Please note that all values here are machine-learned estimates of the indicated method's results, not actual calculations or measurements. Some random noise has been added.

The entry for Sb(Si)-H(i) in Si2N2O (Cmc21) records the ML-HSE06 hybrid DFT association energy (neutral defects, > 0 is attractive) as 1.7 eV.
For the vacancy-Pt pair (V_Cu–Pt_Cu) in Cu2O (Pn-3m), the binding energy E_b for neutral pair from neutral constituents (isolated defects minus complex) expected from ML-HSE06 hybrid DFT is 1.3 eV.
For reference, the ML-HSE06 hybrid DFT pairing energy (neutral pair from neutral constituents, positive = bound) for Li at the Ce position complexed with the W interstitial in fluorite CeO2 is 6.32 eV.
ML-HSE06 hybrid DFT | the vacancy-C pair (V_Ce–C_i) in ceria (CeO2) | complex binding energy (neutral pair from neutral constituents, energy released on pairing) | about 3.61 eV
Within ML-HSE06 hybrid DFT, the binding energy of the complex for neutral pair from neutral constituents (positive means attraction) for Nb on Ce's site next to interstitial Fe in ceria (CeO2) (Fm-3m) comes to about 2.2 eV.
Entry for the Bi-on-Se substitution immediately neighbouring a single Ta adatom in 1L MoSe2: ML-HSE06 hybrid DFT binding energy (neutral pair relative to its separate neutral parts, positive if bound) = 0.2 eV.
In this work, the E_b (neutral pair from neutral constituents, positive means attraction) for the iron–titanium complex (Fe_i–Ti_B) in h-BN (P63/mmc) at the ML-HSE06 hybrid DFT level is 2.2 eV.
Within the ML-HSE06 hybrid DFT approximation, the binding energy E_b (> 0 is attractive) for neutral defects for P on O's site next to interstitial Mn in α-Al2O3 (R-3c) takes the value 5.09 eV.
With exchange and correlation described by ML-HSE06 hybrid DFT, the pair binding energy (positive means attraction) for neutral defects for a vacancy of Ge next to interstitial Cl in alpha-quartz GeO2 (P3121) is 6.1 eV.
Within the ML-HSE06 hybrid DFT approximation, the pairing energy (energy cost of separating the pair) for neutral pair from neutral constituents for the Be–N complex (Be_Zn–N_Se) in zinc selenide takes the value 1.35 eV.
Modelling a Fe substitutional on La adjacent to Zn in an interstitial position in hexagonal lanthanum(III) oxide with ML-HSE06 hybrid DFT, one finds that the binding energy Eb for neutral defects (isolated defects minus complex) is 2.72 eV.
For Sb on La's site next to interstitial Sc in hexagonal La2O3 (P-3m1), we find the ML-HSE06 hybrid DFT E_bind (energy cost of separating the pair) for neutral defects to be about 1.9 eV.
As for a complex of a silver interstitial and a hydrogen interstitial in 4H-SiC, the binding energy of the complex (positive means attraction) for neutral pair from neutral constituents with ML-HSE06 hybrid DFT comes out at 2.19 eV.
